Rough figures, taken from calculations and perturbed at random

approximate HSE06 gives a vacant tungsten site paired with a vacant tungsten site in 2H-tungsten(IV) selenide (remark: v_W–v_W(-3) may not be converged) a transition level ε(2-/3-) measured from the VBM of 1.43 eV.